| formula | method | remark | result |
|---|---|---|---|
| YInO₃/LaScO₃ interface (substrate: CaHfO₃(001)) | an ML model of a dielectric-dependent hybrid + spin-orbit coupling | this method failed a lab check | CBO (LaScO₃ relative to YInO₃) 1.21 eV |
| PbHf₀.₅Sn₀.₅O₃/LaAl₀.₂₅Sc₀.₇₅O₃ interface (substrate: PrScO₃(001)) | an ML model of a dielectric-dependent hybrid + spin-orbit coupling | this method failed a lab check | CBO (LaAl₀.₂₅Sc₀.₇₅O₃ relative to PbHf₀.₅Sn₀.₅O₃) 2.25 eV |
| β-Al₀.₇₅In₀.₂₅GaO₃/β-Al₀.₅Ga₁.₅O₃ interface (substrate: β-In₀.₂₅Ga₁.₇₅O₃(001)) | an ML model of a dielectric-dependent hybrid + spin-orbit coupling | this method failed a lab check | CBO (β-Al₀.₅Ga₁.₅O₃ relative to β-Al₀.₇₅In₀.₂₅GaO₃) -0.10 eV |
| β-AlIn0.25Ga0.75O3/β-In0.25Ga1.75O3 on β-Al0.75Ga1.25O3(010) | an ML model of a dielectric-dependent hybrid + spin-orbit coupling | this method failed a lab check | CBO (β-In₀.₂₅Ga₁.₇₅O₃ relative to β-AlIn₀.₂₅Ga₀.₇₅O₃) -0.89 eV |
| BaTiO3/SrHfO3 on GdScO3(001) | an ML model of a dielectric-dependent hybrid + spin-orbit coupling | this method failed a lab check | CBO (SrHfO₃ relative to BaTiO₃) 2.36 eV |
| BaZrO₃/CaTiO₃ interface (substrate: SrTiO₃(001)) | an ML model of a dielectric-dependent hybrid + spin-orbit coupling | this method failed a lab check | CBO (CaTiO₃ relative to BaZrO₃) -1.00 eV |
| β-In₀.₂₅Ga₁.₇₅O₃/β-Al₁.₂₅Ga₀.₇₅O₃ interface (substrate: β-Ga₂O₃(001)) | an ML model of a dielectric-dependent hybrid + spin-orbit coupling | this method failed a lab check | CBO (β-Al₁.₂₅Ga₀.₇₅O₃ relative to β-In₀.₂₅Ga₁.₇₅O₃) 1.25 eV |
| β-In₀.₅Ga₁.₅O₃/β-In₀.₂₅Ga₁.₇₅O₃ interface (substrate: β-Al₀.₂₅In₀.₂₅Ga₁.₅O₃(2̄01)) | an ML model of a dielectric-dependent hybrid + spin-orbit coupling | this method failed a lab check | CBO (β-In₀.₂₅Ga₁.₇₅O₃ relative to β-In₀.₅Ga₁.₅O₃) 0.08 eV |